amorphous Fe-B-C (27 at.% B and 7 at.% C, balance Fe) / ML-DFT (r2SCAN) (remark: a learned potential made the glass; the modulus is about 15% above a fully relaxed glass's) / elastic modulus: 208 GPa
amorphous Sb-Ge-Te-As (31 at.% Ge, 23 at.% Te and 12 at.% As, balance Sb) / ML-r2SCAN+rVV10 (remark: a learned potential made the glass) / elastic modulus: 34.2 GPa
amorphous Al64Ni36 oxynitride with 11% N / ML-r2SCAN+rVV10 (remark: a learned potential made the glass) / elastic modulus: 147 GPa
amorphous Ni-Hf-P (27 at.% Hf and 5 at.% P, balance Ni) / ML-DFT (r2SCAN) (remark: a learned potential made the glass; the modulus is about 15% above a fully relaxed glass's) / elastic modulus: 122 GPa
amorphous zirconium yttrium silicon oxide (Y/(Zr+Y+Si) = 0.26, Si/(Zr+Y+Si) = 0.04) / ML-r2SCAN+rVV10 (remark: a learned potential made the glass) / elastic modulus: 132 GPa
amorphous boron calcium oxide (B0.81Ca0.19O1.405) / ML-r2SCAN+rVV10 (remark: a learned potential made the glass) / elastic modulus: 54 GPa
amorphous Al69Ti22Hf9 oxide / ML-r2SCAN+rVV10 (remark: a learned potential made the glass) / elastic modulus: 154 GPa
amorphous Fe-B-Co (38 at.% B and 19 at.% Co, balance Fe) / ML-DFT (r2SCAN) (remark: a learned potential made the glass; the modulus is about 15% above a fully relaxed glass's) / elastic modulus: 220 GPa